Learned estimates of DFT results for possibly hypothetical materials (not calculations):

- InAs0.5Sb0.5/InAs on GaSb(001): ML-HSE06 + SOC (remark: this method failed a lab check) band offset CBM(second layer) − CBM(first layer) -0.29 eV
- GaAs0.375Sb0.625/In0.9375Ga0.0625As0.5P0.5 heterojunction on AlAs0.4375Sb0.5625(001): ML-HSE06 + SOC (remark: this method failed a lab check) band offset CBM(second layer) − CBM(first layer) -0.39 eV
- In0.125Al0.875P/Al0.375Ga0.625As heterojunction on Al0.8125Ga0.1875As(001): ML-HSE06 + SOC (remark: this method failed a lab check) band offset CBM(second layer) − CBM(first layer) 0.50 eV
- In0.0625Al0.9375As/In0.1875Ga0.8125As0.9375P0.0625 on Si0.75Ge0.25(110): ML-HSE06 + SOC (remark: this method failed a lab check) band offset CBM(second layer) − CBM(first layer) 0.08 eV
- In0.5625Al0.4375As/AlAs0.625P0.375 heterojunction on InAs(001): ML-HSE06 + SOC (remark: this method failed a lab check) band offset CBM(second layer) − CBM(first layer) 0.09 eV
- Al0.25Ga0.75As/In0.6875Ga0.3125P heterojunction on ZnTe(001): ML-HSE06 + SOC (remark: this method failed a lab check) band offset CBM(second layer) − CBM(first layer) 0.02 eV
- GaP0.3125Sb0.6875/ZnSe0.1875Te0.8125 on GaP(001): ML-HSE06 + SOC (remark: this method failed a lab check) band offset CBM(second layer) − CBM(first layer) 0.24 eV
- Zn0.125Cd0.1875Mg0.6875Se/Zn0.5Cd0.5Se heterojunction on InP(001): ML-HSE06 + SOC (remark: this method failed a lab check) band offset CBM(second layer) − CBM(first layer) -0.57 eV